Surrogate-model predictions

| Compound | Theory | Remark | Work of separation [J/m^2] |
|---|---|---|---|
| Os(0001)/CaCO3(10−14) interface | ML-r2SCAN+rVV10 | this method failed a lab check: a work of adhesion's change between two substrates | 0.9 |
| Ir(111) on K-ended KMgF3(001) (cubic perovskite structure) | ML-r2SCAN+rVV10 | this method failed a lab check: a work of adhesion's change between two substrates | 0.41 |
| cubic CoGa(110)/cubic LaBi(100) junction | ML-r2SCAN+rVV10 | - | 1.44 |
| tetragonal TaRu(101)/cubic TbTe(100) junction | ML-r2SCAN+rVV10 | - | 2.03 |
| orthorhombic AlInN2(010) [wurtzite (10-10)]/tetragonal BaWO4(001) junction | ML-r2SCAN+rVV10 | - | 0.88 |
| cubic ZrN(100)/cubic Ir(110) junction | ML-r2SCAN+rVV10 | - | 3.68 |
| Pm-3m FeCo(110) on Pm-3m BaZrO3(110) | ML-r2SCAN+rVV10 | this method failed a lab check: work of separation | 1.6 |
| orthorhombic CdP2(100)/orthorhombic CaTiO3(001) junction | ML-r2SCAN+rVV10 | - | 0.8 |
| orthorhombic MoGe2(101)/orthorhombic Ca2GeO4(100) junction | ML-r2SCAN+rVV10 | this method failed a lab check: work of separation | 1.3 |
| orthorhombic TiSi(001)/hexagonal Co(0001) junction | ML-r2SCAN+rVV10 | - | 3.69 |
| orthorhombic LaRh(111)/cubic Rh(100) junction | ML-r2SCAN+rVV10 | - | 3.67 |
| cubic ScPt(111)/tetragonal AlInAs2(100) [zincblende (110)] junction | ML-r2SCAN+rVV10 | this method failed a lab check: work of separation | 1.91 |
| hexagonal CoSn(0001)/trigonal MgO2H2(0001) junction | ML-r2SCAN+rVV10 | this method failed a lab check: work of separation | 0.45 |
| tetragonal Ta4N5(001)/cubic CdO(100) junction | ML-r2SCAN+rVV10 | this method failed a lab check: work of separation | 2.64 |
| cubic LaMg2(111)/rhombohedral MgAl2Se4(0001) junction | ML-r2SCAN+rVV10 | this method failed a lab check: work of separation | 0.46 |
| P6/mmm MgB2(0001) on I41/amd YVO4(100) | ML-r2SCAN+rVV10 | this method failed a lab check: work of separation | 0.89 |
| tetragonal HfSiO4(101)/cubic NaI(110) junction | ML-r2SCAN+rVV10 | - | 0.99 |
| P63/mmc Ti2GaC(0001) on C2/m Ga4GeO8(001) | ML-r2SCAN+rVV10 | this method failed a lab check: work of separation | 4.29 |
| cubic TaN(100)/cubic ZrRu(110) junction | ML-r2SCAN+rVV10 | - | 3.57 |
| tetragonal MoO2(101)/trigonal SrGeTeO6(0001) junction | ML-r2SCAN+rVV10 | this method failed a lab check: work of separation | 0.63 |
| hexagonal BeO(11-20)/cubic ScPtSb(110) junction | ML-r2SCAN+rVV10 | - | 0.5 |
| cubic YH2(110)/cubic Cr(110) junction | ML-r2SCAN+rVV10 | - | 1.9 |
| Im-3m Cs(110) on P6/mmm ThIr5(11-21) | ML-r2SCAN+rVV10 | - | 1.21 |
| Im-3m Mo(100) on I4/mcm W5Si3(110) | ML-r2SCAN+rVV10 | - | 4.93 |